# Learned estimates of DFT results for real and hypothetical materials (not calculations)

[ML-r²SCAN+rVV10] TcH₁₀C₉SClO₅ (P1̄): theoretical density = 1.95 g/cm3
[ML-DFT (r2SCAN)] LuNiSbO (P4/nmm): theoretical density = 9.09 g/cm3
[ML-r²SCAN+rVV10] C36H30Br2MnO2Bi2 (P1): theoretical density = 2.34 g/cm3
[ML-DFT (r2SCAN)] SrMgTi₂N₄ (P4/nmm): theoretical density = 4.13 g/cm3